Machine-learning estimates for known or invented materials.

[ML-DD-RSH-CAM] monoclinic Ga₂S₃ (Cc, #9), Sn_Ga (remark: further charges may be stable): trap level Et − Ev (0/−1) = 2.34 eV
[ML-r²SCAN+rVV10 with HSE06 band edges] monoclinic InSe₃Si (C2/m, #12), N_Se (remark: further charges may be stable): trap level Et − Ev (0/−1) = 0.30 eV
[ML-r²SCAN+rVV10 with HSE06 band edges] tetragonal Al₃As₂LiSe₂ (P-4m2, #115), Se_Al (remark: further charges may be stable): trap level Et − Ev (0/−1) = 1.36 eV
[ML-r²SCAN with HSE06 band edges] SrSiO3 (Pm-3m), C on O's site (remark: further charges may be stable): trap level Et − Ev (0/−1) = 3.51 eV
[ML-DFT-HSE06] rhombohedral Ca₂Nb₄O₁₄PoRb₆ (R-3m, #166), v_Ca (remark: further charges may be stable): trap level Et − Ev (0/−1) = 0.32 eV
[ML-DD-RSH-CAM] cubic ordered In₀.₈₇₅Al₀.₁₂₅P (F-43m, #216), v_P (remark: further charges may be stable): trap level Et − Ev (0/−1) = 1.32 eV
[ML-r²SCAN with HSE06 band edges] orthorhombic BCaGaO₄ (Ccc2, #37), Li_Ca (remark: further charges may be stable): trap level Et − Ev (0/−1) = 2.00 eV
[ML-r²SCAN+rVV10 with HSE06 band edges] WMoSe4 (P-3m1), W vacancy (remark: further charges may be stable): trap level Et − Ev (0/−1) = 0.47 eV
[ML-r²SCAN with HSE06 band edges] Ba2YTaO6 (P21/c), Hf on Ta's site (remark: further charges may be stable): trap level Et − Ev (0/−1) = 0.97 eV
[ML-DD-RSH-CAM] schafarzikite-type MgO₄Sb₂, Sbᵢ (remark: further charges may be stable): trap level Et − Ev (0/−1) = 3.23 eV
[ML-DFT-HSE06] orthorhombic CoLaO₃ (Pnma, #62), v_O (remark: further charges may be stable): trap level Et − Ev (0/−1) = 2.09 eV
[ML-r²SCAN with HSE06 band edges] orthorhombic MgO₃Zn₂ (Imm2, #44), N_O (remark: further charges may be stable): trap level Et − Ev (0/−1) = 2.18 eV